Formula & Space group & Theory & C13 [GPa] \\
\hline
Li₄Ba₃Sb₄ & No. 71 & ML-r2SCAN+rVV10 & 16 \\
TiPt5B2 & Immm & ML-r2SCAN meta-GGA & 188 \\
Ga₂TiO₄ & No. 10 & ML-r2SCAN meta-GGA & 69 \\
AgCrCdAlSe₄ & No. 82 & ML-r2SCAN meta-GGA & 50 \\